Estimates, from a fitted model

Columns: ML-estimated stiffness coefficient C11 [GPa]; ML-estimated average volume per atom [Å³]; ML-estimated formation enthalpy [eV/atom]
Fd-3m Ho1.8Eu0.2Ti2O7 339 11.75 -3.65
Ni3.04Al0.704B0.176Ta0.08 259 11.12 -0.38
V3Ga0.85Sn0.15 220 14.23 -0.25
Cu2GaEu 126 19.28 -0.34
Pt3S4 195 17.94 -0.37
BrHoO 147 19.86 -3.29
Fm-3m Ba0.9Pb0.1F2 92 19.47 -3.95
Nb0.51V0.49 232 16.10 -0.04
PdCl 45.4 20.4 -0.47
Tl3Li3SF4 55 17.02 -2.01
TaAlS4 73 21.1 -1.15
Sb4Mo3Te3 163 23.1 -0.21
Nb3LiSr3N6O26 63 12.98 -1.50
Hf0.1Ta0.9 255 18.56 -0.04
Sr0.2Er0.8 47.6 35.4 0.00
Mn7Fe4Si6 264 11.80 -0.34
InCl3 31.2 26.5 -1.40
HoSc2CS2 223 17.18 -1.81
TbAgRb2Br6 37.1 34.2 -1.83
Ca0.75P0.25Zn 89 22.3 -0.54
Fm-3m BiLiCs2Br6 29.6 35.3 -1.50
SrKF3 89 18.83 -3.69
CeNiIn5 126 23.0 -0.40
CaAu2F8 42.3 15.18 -1.95